Estimates only: a machine-learned model predicted what each named method would give, and no value below is a calculation or measurement. Some random noise has been added.

Estimated best-site segregation energy for one Cl atom in an interstitial position at the interface between AuSn (relaxed from COD 1510301) and Si(001) (remark: an idealized interface) (surrogate r2SCAN): about -3.56 eV.
The entry for one Ti atom in an interstitial position placed at the TaRh3 (relaxed from COD 1537859)-on-Ge(110) interface (remark: an idealized interface) records the surrogate r2SCAN segregation energy per dopant atom as about -3.0 eV.
Turning to an extra Zr atom between lattice sites at the amorphous TaYO4/Si(001) interface (remark: an idealized interface; a learned potential made the glass), the surrogate r2SCAN interface segregation energy amounts to -1.0 eV.
Applied to substitutional As where Al meets Si(111) (remark: an idealized interface), surrogate r2SCAN gives the segregation energy (final minus initial energy as the dopant leaves the semiconductor interior for the best interface site) as -1.02 eV.
Method: surrogate r2SCAN; property: interface segregation energy (referenced to the dopant inside the semiconductor, negative if the best interface site attracts it); structure: As occupying one Ge site at the V3Si/Ge(110) interface (remark: an idealized interface); value: -1.81 eV.
Within surrogate r2SCAN, the segregation energy (minimum dopant energy over interface sites minus its energy within the semiconductor) for a single Ti interstitial at the plane of contact between Pd2Ge and Si(111) (remark: an idealized interface) comes to -1.0 eV.
In the case of C at an interstitial site at the boundary between Ge(111) and a film of Ni3Ge (remark: an idealized interface), the interfacial dopant segregation energy from surrogate r2SCAN is -2.8 eV.
The table lists the surrogate r2SCAN segregation energy (minimum dopant energy over interface sites minus its energy within the semiconductor) for an interstitial Fe atom at the interface of Sc5Sn3 on Si(001) (remark: an idealized interface) as -2.2 eV.
With surrogate r2SCAN, the minimum segregation energy (interface minus semiconductor interior, at the most favourable site) for an interface between amorphous TaYO4 and Si(001) containing Sn substituting for Si (remark: an idealized interface; a learned potential made the glass) is about 0.1 eV.
Estimated bulk-to-interface transfer energy (dopant energy at the best interface site minus that in the semiconductor) for a single vanadium interstitial at the ScSi (CrB type)/Si(111) interface (remark: an idealized interface) (surrogate r2SCAN): -2.1 eV.
Result for P substituting for Si at the Si(110) face beneath a layer of Gd3Si5 (AlB2 type with ordered vacancies) (remark: an idealized interface), surrogate r2SCAN level, segregation energy (negative when the best interface site is more stable than a site inside the semiconductor): -1.1 eV.
